# Estimates from a network trained on simulations for real and hypothetical materials

| compound | space group | case | functional | remark | result |
|---|---|---|---|---|---|
| Al(001) in contact with Nb2C(01−11) (anti-CdI2 type) | - | - | ML-r2SCAN+rVV10 | this method failed a lab check | work of separation 3.15 J m-2 |
| Sb28Te72 glass | - | - | ML-r2SCAN+D3 | a learned potential made the glass | predicted band gap excluding tail states 0.85 eV |
| Rh2ZrMn3As3 | Fm-3m | - | ML-r²SCAN | - | K0 128 GPa |
| ZrPu6O12 | R-3 | - | ML-r²SCAN | - | enthalpy of formation -3.60 eV atom⁻¹ |
| Si0.48La0.36Al0.09Ta0.07O1.408N0.268 glass | - | - | ML-HSE | a learned potential made the glass | predicted bandgap with tail states 4.57 eV |
| SrSeO3·3H2O | P213 | - | ML-r²SCAN | - | enthalpy of formation -1.35 eV atom⁻¹ |
| In0.8125Ga0.1875As/In0.875Ga0.125As on InAs(001) | - | - | ML-HSE06 with spin–orbit coupling | this method failed a lab check | band offset VBM(In0.8125Ga0.1875As) − VBM(In0.875Ga0.125As) 0.02 eV |
| ScAgSe2 | P-3m1 | strontium atom occupying a silver lattice site | ML-HSE | further charges may be stable | donor level (+1/0) above Ev 1.46 eV |
| 1L-SnO on a Pt(110) electrode | - | - | ML-r2SCAN+rVV10 with HSE06 band edges | this method failed a lab check | electron barrier height 2.16 eV |
| F-43m AlSb(110) on top of I-43d Th3P4(110) | - | - | ML-r2SCAN+rVV10 with HSE06 band edges | - | band offset VBM(AlSb) − VBM(Th3P4) 0.17 eV |
| amorphous Zn69Ni31 oxynitride with 37% N | - | - | ML-r2SCAN with HSE06's shift | a learned potential made the glass; this method failed a lab check | predicted optical band gap (Tauc) 2.22 eV |
| FeB6As7P3 | P-1 | - | ML-r²SCAN | - | orientation-averaged linear expansion coefficient α(300 K) 5.2 ×10⁻⁶ K⁻¹ |